All values below are estimates from a machine-learned model of what the named method would give, not calculations or measurements. Some random noise has been added.

In ML-estimated HSE06, the association energy (energy released on pairing, with all species neutral) associated with Au at an interstitial site next to Sb on the O sublattice in rutile TiO2 is about 0.2 eV.
According to ML-estimated HSE06, the pairing energy (isolated neutral defects minus neutral pair, positive if bound) for the Cl_F substitutional defect paired with the Si_Ca substitutional defect at nearest-neighbour distance in CaF2 equals 1.13 eV.
Turning to As substituting for Hf next to interstitial C in monoclinic HfO2, the ML-estimated HSE06 defect-pair binding energy (all species neutral, positive for attraction) amounts to 4.23 eV.
Method: ML-estimated HSE06; property: complex binding energy (sum of the two neutral formation energies minus that of the neutral pair); structure: Sc occupying one Ti site directly beside a single P atom replacing O in anatase TiO2; value: about 1.2 eV.
Note on substitutional Pt on the B site immediately neighbouring an interstitial Cu atom in bulk hexagonal BN: defect-pair binding energy (all species neutral, positive for attraction) with ML-estimated HSE06 is 2.30 eV.
The ML-estimated HSE06 functional places the defect binding energy (pair and separate parts all uncharged, positive means bound) for a complex of one O atom in an interstitial position and interstitial vanadium at nearest-neighbour separation in θ-Al2O3 at about 5.4 eV.
